Values estimated by a neural network for materials that may not exist (not first-principles results)

Ba3Sr2HoZnGa7 (P-4m2) was studied in ML-r2SCAN, where its intraband plasma frequency equals 3.41 eV.
LaHfAl2Pd3W7 (P4/mmm) was studied in ML-r2SCAN, where its intraband plasma frequency equals 3.64 eV.
orthorhombic Sr₃Rh₃Sn (Cmcm, No. 63) was studied in ML-r2SCAN, where its intraband plasma frequency equals 2.63 eV.
PrFe2GeC (Cmcm) was studied in ML-r2SCAN, where its intraband plasma frequency equals 1.76 eV.